Estimated by a model fitted to DFT

| formula | symmetry | case | theory | complex binding energy (EF = Ev + Eg/2, positive = bound) [eV] |
|---|---|---|---|---|
| tungstenite (WS2) | P6_3/mmc | complex of a Na interstitial and an O-for-S substitution | estimated HSE06 hybrid DFT | 0.06 |